Surrogate-model predictions

We ran ML-estimated r2SCAN+rVV10 on orthorhombic Ni2Ge(100) grown on rhombohedral BaGeF6(10-10) (remark: this method failed a lab check: work of separation) and found that its W_sep is 0.48 J/m². When hexagonal ScTe(10-10) grown on cubic CdS(111)A is calculated with ML-estimated r2SCAN+rVV10 (remark: this method failed a lab check: work of separation), the W_sep is 0.67 J/m². When hexagonal Ru(0001) grown on tetragonal Ag2BaGeS4(110) is calculated with ML-estimated r2SCAN+rVV10 (remark: this method failed a lab check: work of separation), the W_sep is 1.82 J/m². We ran ML-estimated r2SCAN+rVV10 on the Sr(111)–NiSi(111) (MnP structure) interface (remark: this method has passed no lab check, and failed one on pairs that react) and found that its W_sep is 2 J/m². We ran ML-estimated r2SCAN+rVV10 on Cmcm ZrSi2(010) on Fd-3m YPt2(110) and found that its W_sep is 3.85 J/m². When Fd-3m MgAl2O4(100) on I-42d CaGeN2(001) is calculated with ML-estimated r2SCAN+rVV10, the W_sep is 3.08 J/m². We ran ML-estimated r2SCAN+rVV10 on hexagonal Zn(10-10) grown on AlB2-type ThNi2(10-11) and found that its W_sep is 2.35 J/m². We ran ML-estimated r2SCAN+rVV10 on C15 MgCu2(111) grown on orthorhombic AuSn4(001) and found that its W_sep is 2 J/m². We ran ML-estimated r2SCAN+rVV10 on cubic ScPt3(111) grown on fcc Al(110) and found that its W_sep is 3.49 J/m². We ran ML-estimated r2SCAN+rVV10 on cubic CoSi2(110) grown on hexagonal LaZn5(0001) and found that its W_sep is 2.69 J/m². We ran ML-estimated r2SCAN+rVV10 on the Li(110)–Al-terminated Nb2AlC(0001) (211 MAX structure) interface (remark: this method has passed no lab check, and failed one on pairs that react) and found that its W_sep is 2.07 J/m². When the In(101)–TiAl-terminated Ti3AlN(111) (antiperovskite structure) interface is calculated with ML-estimated r2SCAN+rVV10 (remark: this method has passed no lab check, and failed one on pairs that react), the W_sep is 2.41 J/m². When cubic GaN(110) grown on cubic CdSe(110) is calculated with ML-estimated r2SCAN+rVV10, the W_sep is 1.1 J/m². When bcc V(110) grown on orthorhombic YSi(001) is calculated with ML-estimated r2SCAN+rVV10, the W_sep is 2.93 J/m². We ran ML-estimated r2SCAN+rVV10 on Fm-3m Rh2P(100) on Cmcm TiSi2(010) and found that its W_sep is 5.29 J/m². When hexagonal Co(0001) grown on trigonal La2O2S(0001) is calculated with ML-estimated r2SCAN+rVV10 (remark: this method failed a lab check: work of separation), the W_sep is 1.06 J/m². When CaCu5-type ThIr5(10-10) grown on hexagonal MoS2(0001) is calculated with ML-estimated r2SCAN+rVV10 (remark: this method failed a lab check: work of separation), the W_sep is 1.68 J/m². We ran ML-estimated r2SCAN+rVV10 on Fm-3m LiF(100) on I-42d CuBS2(103) and found that its W_sep is 0.29 J/m². We ran ML-estimated r2SCAN+rVV10 on L12 ScRh3(111) grown on hexagonal NbSi2(0001) and found that its W_sep is 4.84 J/m². When the Pb(111)–SiO2(001) (α-cristobalite structure) interface is calculated with ML-estimated r2SCAN+rVV10 (remark: this method failed a lab check: a work of adhesion's change between two substrates), the W_sep is 0.85 J/m². We ran ML-estimated r2SCAN+rVV10 on orthorhombic Cr3C2(001) grown on stannite Ag2ZnSnS4(001) (remark: this method failed a lab check: work of separation) and found that its W_sep is 2.72 J/m². When cubic Ca(111) grown on cubic BAs(111)B is calculated with ML-estimated r2SCAN+rVV10 (remark: this method failed a lab check: work of separation), the W_sep is 2.15 J/m². When the Hf(0001)–CaZrO3(001) (orthorhombic perovskite structure) interface is calculated with ML-estimated r2SCAN+rVV10 (remark: this method failed a lab check: a work of adhesion's change between two substrates), the W_sep is 2.3 J/m². When antiperovskite Ti3InN(110) grown on cubic La2O3(110) is calculated with ML-estimated r2SCAN+rVV10 (remark: this method failed a lab check: work of separation), the W_sep is 2.63 J/m².